Formula & Space group & System & Method & Result \\
\hline
La8Ga2Ti2O19 & Pm & at 300 K & ML-r2SCAN & lattice thermal conductivity κ$_{pure}$ of isotopically pure material 1.81 W/m·K \\
LaY$_3$O$_6$ & Ia$\bar{3}$ & - & ML-r2SCAN & isotropic average of the lattice thermal conductivity tensor at 300 K without isotopic disorder (phonon Boltzmann equation, r2SCAN meta-GGA) 7.6 W/m·K \\
Sn3W(PO4)6 & R3 & at 300 K & ML-r2SCAN & lattice thermal conductivity κ$_{pure}$ of isotopically pure material 1.18 W/m·K \\
Ba$_2$ZnHfO$_5$ & Cmc2$_1$ & at T = 300 K & ML-r2SCAN+rVV10 & lattice thermal conductivity κ$_{pure}$ of isotopically pure material 3.18 W/m·K \\
BaAl$_2$As$_2$ & P2/m & - & ML-r2SCAN & isotropic average of the lattice thermal conductivity tensor at 300 K without isotopic disorder (phonon Boltzmann equation, r2SCAN meta-GGA) 4.3 W/m·K \\
CuTl$_2$AlSe$_2$S$_2$ & Cm & - & ML-r2SCAN+rVV10 & isotropic average of the lattice thermal conductivity tensor at 300 K without isotopic disorder (phonon Boltzmann equation, r2SCAN meta-GGA) 0.50 W/m·K \\
BaMgFe$_4$O$_7$ & Cc & at T = 300 K & ML-r2SCAN+U & lattice thermal conductivity κ$_{pure}$ of isotopically pure material 1.98 W/m·K \\
Ba$_4$Hg$_8$Te$_3$O$_9$ & Imm2 & temperature: 300 & ML-r2SCAN & isotropic average of the lattice thermal conductivity tensor at 300 K without isotopic disorder (phonon Boltzmann equation, r2SCAN meta-GGA) 0.55 W/m·K \\
SrV3N4O4 & I4 & temperature: 300 & ML-r2SCAN & isotropic average of the lattice thermal conductivity tensor at 300 K without isotopic disorder (phonon Boltzmann equation, r2SCAN meta-GGA) 3.18 W/m·K \\
MgGaAsTe & Pca2$_1$ & at T = 300 K & ML-r2SCAN & lattice thermal conductivity κ$_{pure}$ of isotopically pure material 10.2 W/m·K \\
KCu$_2$Sc$_3$Se$_6$ & C2 & temperature: 300 & ML-r2SCAN & isotropic average of the lattice thermal conductivity tensor at 300 K without isotopic disorder (phonon Boltzmann equation, r2SCAN meta-GGA) 1.43 W/m·K \\
Ba$_2$Ag$_9$Ge$_4$PPb$_2$S$_{18}$ & C2 & at T = 300 K & ML-r2SCAN+rVV10 & lattice thermal conductivity κ$_{pure}$ of isotopically pure material 0.37 W/m·K \\
CaTi$_2$O$_5$ & Pbam & at T = 300 K & ML-r2SCAN & lattice thermal conductivity κ$_{pure}$ of isotopically pure material 3.6 W/m·K \\
Tl$_4$Ru$_2$OCl$_{10}$ & I4/mmm & temperature: 300 & ML-r2SCAN & isotropic average of the lattice thermal conductivity tensor at 300 K without isotopic disorder (phonon Boltzmann equation, r2SCAN meta-GGA) 0.41 W/m·K \\
Ca$_2$NF & I4$_1$/amd & at T = 300 K & ML-r2SCAN & lattice thermal conductivity κ$_{pure}$ of isotopically pure material 7.0 W/m·K \\
Be$_5$AlSeS$_5$ & Pbcm & - & ML-r2SCAN & isotropic average of the lattice thermal conductivity tensor at 300 K without isotopic disorder (phonon Boltzmann equation, r2SCAN meta-GGA) 27.5 W/m·K \\
Ba$_6$Sr$_3$Pb$_3$Cu$_6$Bi$_6$Sb$_2$S$_{32}$ & R3 & - & ML-r2SCAN & isotropic average of the lattice thermal conductivity tensor at 300 K without isotopic disorder (phonon Boltzmann equation, r2SCAN meta-GGA) 0.46 W/m·K \\
AcUN$_3$ & Pm$\bar{3}$m & temperature: 300 & ML-r2SCAN & isotropic average of the lattice thermal conductivity tensor at 300 K without isotopic disorder (phonon Boltzmann equation, r2SCAN meta-GGA) 7.4 W/m·K \\
Sn9O14 & P2/c & - & ML-r2SCAN & isotropic average of the lattice thermal conductivity tensor at 300 K without isotopic disorder (phonon Boltzmann equation, r2SCAN meta-GGA) 4.7 W/m·K \\
Ga$_2$GeTe$_4$ & C2/m & at T = 300 K & ML-r2SCAN+rVV10 & lattice thermal conductivity κ$_{pure}$ of isotopically pure material 0.92 W/m·K \\
Rb2Sc4O7 & P-31m & at 300 K & ML-r2SCAN & lattice thermal conductivity κ$_{pure}$ of isotopically pure material 6.7 W/m·K \\
MgCdS2 & Pmc21 & - & ML-r2SCAN & isotropic average of the lattice thermal conductivity tensor at 300 K without isotopic disorder (phonon Boltzmann equation, r2SCAN meta-GGA) 8.8 W/m·K \\
Na$_2$Lu$_2$TeS$_3$ & R$\bar{3}$m & at T = 300 K & ML-r2SCAN & lattice thermal conductivity κ$_{pure}$ of isotopically pure material 2.92 W/m·K \\
TmCuO$_2$ & Pnma & at T = 300 K & ML-r2SCAN & lattice thermal conductivity κ$_{pure}$ of isotopically pure material 6.2 W/m·K \\